Machine-learning estimates, not calculations

{"formula": "zinc-blende Si0.5Ge0.5", "case": "S_Ge-Vac_Si complex, compositionally ordered alloy", "xc": "ML-HSE06 hybrid DFT", "remark": "shallow levels aren't counted", "(-1/-2) thermodynamic transition level above the valence band edge [eV]": 0.92}
{"formula": "3C-SiC", "sg": "F-43m", "case": "S on C's site next to S on Si's site", "xc": "surrogate HSE06 hybrid DFT", "remark": "shallow levels aren't counted", "(+1/0) thermodynamic transition level above the valence band edge [eV]": 2.19}
{"formula": "beta-Si3N4", "sg": "P63/m", "case": "C on N's site next to Li on Si's site", "xc": "surrogate HSE06 hybrid DFT", "remark": "shallow levels aren't counted", "(-3/-4) thermodynamic transition level above the valence band edge [eV]": 4.47}
{"formula": "HfO2", "sg": "Pca21", "case": "Si on Hf's site next to W on Hf's site", "xc": "surrogate HSE06 hybrid DFT", "remark": "shallow levels aren't counted", "(+2/+1) thermodynamic transition level above the valence band edge [eV]": 3.29}
{"formula": "indium phosphide InP", "case": "Se_P-Mn_i complex", "xc": "estimated HSE06 hybrid DFT", "remark": "shallow levels aren't counted", "(+2/+1) thermodynamic transition level above the valence band edge [eV]": 0.65}
{"formula": "cubic Y2O3", "sg": "#206", "case": "Ga_Y-P_O complex", "xc": "ML-estimated HSE06 hybrid DFT", "remark": "shallow levels aren't counted", "(+3/+1) thermodynamic transition level above the valence band edge [eV]": 2.6}
{"formula": "C-type Sc2O3", "case": "Li_Sc-Ti_Sc complex", "xc": "ML-estimated HSE06 hybrid DFT", "remark": "shallow levels aren't counted", "(-1/-2) thermodynamic transition level above the valence band edge [eV]": 4.59}
{"formula": "α-Al2O3", "sg": "#167", "case": "Cl_O-P_O complex", "xc": "surrogate HSE06 hybrid DFT", "remark": "shallow levels aren't counted", "(+1/0) thermodynamic transition level above the valence band edge [eV]": 3.3}
{"formula": "β-Ga2O3", "case": "Mg_Ga-Nb_Ga complex", "xc": "ML-HSE06 hybrid DFT", "remark": "shallow levels aren't counted", "(0/-1) thermodynamic transition level above the valence band edge [eV]": 4.05}
{"formula": "Si", "case": "substitutional B impurity adjacent to the vanadium interstitial", "xc": "surrogate HSE06 hybrid DFT", "remark": "shallow levels aren't counted", "(+1/0) thermodynamic transition level above the valence band edge [eV]": 0.83}
{"formula": "aluminum nitride AlN", "case": "Nb_Al-O_N complex", "xc": "estimated HSE06 hybrid DFT", "remark": "shallow levels aren't counted", "(+3/+2) thermodynamic transition level above the valence band edge [eV]": 2.08}
{"formula": "wurtzite BeO", "sg": "#186", "case": "K_Be-Co_i complex", "xc": "ML-HSE06 hybrid DFT", "remark": "shallow levels aren't counted", "(+1/0) thermodynamic transition level above the valence band edge [eV]": 4.68}
{"formula": "rhombohedral LaAlO3", "case": "Be_La-Y_La complex", "xc": "estimated HSE06 hybrid DFT", "remark": "shallow levels aren't counted", "(+2/+1) thermodynamic transition level above the valence band edge [eV]": 0.3}
{"formula": "hexagonal GeO2", "case": "Fe_Ge-Ti_Ge complex", "xc": "ML-predicted HSE06 hybrid DFT", "remark": "shallow levels aren't counted", "(+1/0) thermodynamic transition level above the valence band edge [eV]": 1.18}
{"formula": "zircon-type HfSiO4", "case": "Mg_Hf-W_Hf complex", "xc": "estimated HSE06 hybrid DFT", "remark": "shallow levels aren't counted", "(+1/0) thermodynamic transition level above the valence band edge [eV]": 0.44}
{"formula": "h-BN", "sg": "P63/mmc", "case": "C on N's site next to Zr on B's site", "xc": "ML-predicted HSE06 hybrid DFT", "remark": "shallow levels aren't counted", "(+1/0) thermodynamic transition level above the valence band edge [eV]": 0.8}
{"formula": "diamond-cubic Ge", "sg": "Fd-3m", "case": "Sb on Ge's site next to interstitial Cu", "xc": "ML-estimated HSE06 hybrid DFT", "remark": "shallow levels aren't counted", "(+2/0) thermodynamic transition level above the valence band edge [eV]": 0.64}
{"formula": "α-quartz SiO2", "case": "Al_Si-Vac_Si complex", "xc": "estimated HSE06 hybrid DFT", "remark": "shallow levels aren't counted", "(-3/-4) thermodynamic transition level above the valence band edge [eV]": 6.11}
{"formula": "gallium nitride GaN", "case": "Sc_Ga-Ta_Ga complex", "xc": "ML-estimated HSE06 hybrid DFT", "remark": "shallow levels aren't counted", "(+1/0) thermodynamic transition level above the valence band edge [eV]": 2.97}
{"formula": "indium gallium zinc oxide InGaZnO4", "sg": "#10", "case": "Ti_Zn-In_i complex, compositionally ordered alloy", "xc": "ML-estimated HSE06 hybrid DFT", "remark": "shallow levels aren't counted", "(+5/+3) thermodynamic transition level above the valence band edge [eV]": 1.95}
{"formula": "2H-WSe2", "case": "C_Se-Vac_W complex", "xc": "ML-estimated HSE06 hybrid DFT", "remark": "shallow levels aren't counted", "(-1/-2) thermodynamic transition level above the valence band edge [eV]": 1.11}
{"formula": "hexagonal La2O3", "sg": "#164", "case": "Vac_La-Be_i complex", "xc": "ML-estimated HSE06 hybrid DFT", "remark": "shallow levels aren't counted", "(+2/+1) thermodynamic transition level above the valence band edge [eV]": 0.62}
{"formula": "monoclinic ZrO2", "sg": "P21/c", "case": "Fe on Zr's site next to In on Zr's site", "xc": "ML-estimated HSE06 hybrid DFT", "remark": "shallow levels aren't counted", "(-1/-2) thermodynamic transition level above the valence band edge [eV]": 1.51}
{"formula": "zinc oxide ZnO", "case": "N_O-Y_Zn complex", "xc": "ML-estimated HSE06 hybrid DFT", "remark": "shallow levels aren't counted", "(+1/0) thermodynamic transition level above the valence band edge [eV]": 0.82}